Estimates for ideal, clean interfaces

ML-r²SCAN+rVV10 gives Bi4O7(100)/trigonal Pr2O3(01-11) a W_sep of 2.14 J m⁻².
ML-r²SCAN+rVV10 gives Ru(10-10)/Zr3Te(110) a W_sep of 5.2 J m⁻².
ML-r²SCAN+rVV10 gives Ni3Se2(11-20)/NiS(11-20) a W_sep of 2.09 J m⁻².
ML-r²SCAN+rVV10 predicts that IrF3(10-11)/PtS(101) has a W_sep of 0.94 J m⁻².
ML-r²SCAN+rVV10 gives BP(110)/MgWO4(010) a W_sep of 0.54 J m⁻².
ML-r²SCAN+rVV10 gives P63/mmc V2GaC(10-10) on I-42d CdSiAs2(101) (remark: this method failed a lab check: work of separation) a W_sep of 1.33 J m⁻².
ML-r²SCAN+rVV10 predicts that the HfO2(−111) (baddeleyite type)/Pb(111) interface (remark: this method failed a lab check: a work of adhesion's change between two substrates) has a W_sep of 0.51 J m⁻².
ML-r²SCAN+rVV10 predicts that hexagonal CdSe(11-20)/KAuO2(011) has a W_sep of 0.36 J m⁻².
ML-r²SCAN+rVV10 predicts that Dy(10-10)/Ac(100) has a W_sep of 1.53 J m⁻².
ML-r²SCAN+rVV10 predicts that the N-terminated δ-MoN-type MoN(11−20)/Mg(0001) interface (remark: this method has passed no lab check, and failed one on pairs that react) has a W_sep of 1.84 J m⁻².
ML-r²SCAN+rVV10 predicts that P-3m1 Ti2O(01-11) on P63/mmc Ti2AlC(0001) has a W_sep of 3.74 J m⁻².
ML-r²SCAN+rVV10 predicts that Ga2Te5(100)/Ca4As2O(101) has a W_sep of 0.7 J m⁻².
ML-r²SCAN+rVV10 predicts that Ti3AlN(100)/LiZn(110) has a W_sep of 2.06 J m⁻².
ML-r²SCAN+rVV10 predicts that Ni3Se2(10-11)/Nb2C(201) has a W_sep of 2.85 J m⁻².
ML-r²SCAN+rVV10 predicts that Rb2PtCl6(111)/SrIn2P2(0001) has a W_sep of 0.68 J m⁻².
ML-r²SCAN+rVV10 predicts that RbCaF3(110)/Zn2SnO4(100) [spinel (110)] has a W_sep of 1.44 J m⁻².
ML-r²SCAN+rVV10 predicts that PdHg(101)/LiCl(100) (remark: this method failed a lab check: work of separation) has a W_sep of 0.37 J m⁻².
ML-r²SCAN+rVV10 predicts that KBr(110)/SrTiO3(110) has a W_sep of 0.62 J m⁻².
ML-r²SCAN+rVV10 gives Ti2GaC(0001)/V3Ge(100) a W_sep of 4.22 J m⁻².
ML-r²SCAN+rVV10 predicts that Cu3Au(111)/TbZn(111) has a W_sep of 3.02 J m⁻².
ML-r²SCAN+rVV10 predicts that PdCoO2(0001)/ZrMo2(111) has a W_sep of 6.09 J m⁻².
ML-r²SCAN+rVV10 gives Pa-3 PdAs2(110) on P-31m Ta2N(10-10) a W_sep of 2.7 J m⁻².
ML-r²SCAN+rVV10 predicts that the SiC(11−20) (4H type)/Pb(001) interface (remark: this method failed its lab check) has a W_sep of 1.31 J m⁻².
ML-r²SCAN+rVV10 predicts that the V-terminated A15-type V3Si(001)/Rh(001) interface (remark: this method has passed no lab check, and failed one on pairs that react) has a W_sep of 5.82 J m⁻².
ML-r²SCAN+rVV10 gives Al(110)/La2TiO5(100) (remark: this method failed a lab check: work of separation) a W_sep of 1.62 J m⁻².
ML-r²SCAN+rVV10 predicts that LaMg(111)/SrCaGe(001) (remark: this method failed a lab check: work of separation) has a W_sep of 1.16 J m⁻².
ML-r²SCAN+rVV10 gives Pt2Si3(10-10)/LaS(100) a W_sep of 1.75 J m⁻².
ML-r²SCAN+rVV10 gives Pd3Te2(010)/Pd3Sn(100) a W_sep of 2.84 J m⁻².
ML-r²SCAN+rVV10 gives tetragonal MoO2(100)/KAuO2(011) (remark: this method failed a lab check: work of separation) a W_sep of 0.48 J m⁻².
ML-r²SCAN+rVV10 gives Al(100)/In2Ge2O7(110) (remark: this method failed a lab check: work of separation) a W_sep of 1.86 J m⁻².
ML-r²SCAN+rVV10 predicts that Y2BiO2(001)/WB(001) has a W_sep of 2.81 J m⁻².
ML-r²SCAN+rVV10 predicts that F-43m GaP(110) on Cmcm Ca3VN3(001) has a W_sep of 1.4 J m⁻².